Estimates for ideal, clean interfaces

estimated r²SCAN+rVV10 predicts that rhombohedral Al2O3(0001) covered by GaGeTe(0001) has a work of separation of 0.38 J/m². estimated r²SCAN+rVV10 predicts that FeBO3(10-14) covered by Pt(111) (remark: this method failed a lab check: work of separation) has a work of separation of 1.08 J/m². estimated r²SCAN+rVV10 gives CdTe(100) covered by Cr3Si(100) (remark: this method failed a lab check: work of separation) a work of separation of 2.03 J/m². estimated r²SCAN+rVV10 predicts that Zr(0001)/Al-terminated LiAlO2(101) (remark: this method failed a lab check: a work of adhesion's change between two substrates) has a work of separation of 2.36 J/m². estimated r²SCAN+rVV10 predicts that SrF2(110) covered by Ta2Se3(10-1) (remark: this method failed a lab check: work of separation) has a work of separation of 0.29 J/m². estimated r²SCAN+rVV10 gives WN(0001) covered by HfRu(111) a work of separation of 5.91 J/m². estimated r²SCAN+rVV10 predicts that Ta2Te3(20-1) covered by WB(001) has a work of separation of 0.94 J/m². estimated r²SCAN+rVV10 gives LaLuO3(100) covered by TaGe2(10-10) (remark: this method failed a lab check: work of separation) a work of separation of 1.8 J/m². estimated r²SCAN+rVV10 gives KErTe2(10-14) covered by LaRh2(110) (remark: this method failed a lab check: work of separation) a work of separation of 1.41 J/m². estimated r²SCAN+rVV10 predicts that Cmcm TaB(111) on P21/m Ir4Si5(001) has a work of separation of 3.91 J/m². estimated r²SCAN+rVV10 predicts that I4/mmm Ba4As2O(001) on Fm-3m GeTe(100) has a work of separation of 0.86 J/m². estimated r²SCAN+rVV10 predicts that LaMg3(111) covered by WB2(0001) has a work of separation of 3.48 J/m². estimated r²SCAN+rVV10 gives ZrSe2(0001) covered by Y2BiO2(001) (remark: this method failed a lab check: work of separation) a work of separation of 2.11 J/m². estimated r²SCAN+rVV10 gives P21/m ZrTe3(001) on Pm-3m Ti3AlC(100) a work of separation of 1.58 J/m². estimated r²SCAN+rVV10 gives KErTe2(10-14) covered by NbIr(101) (remark: this method failed a lab check: work of separation) a work of separation of 1.58 J/m². estimated r²SCAN+rVV10 gives I-42d AgGaTe2(110) on F-43m CdSe(110) a work of separation of 0.85 J/m².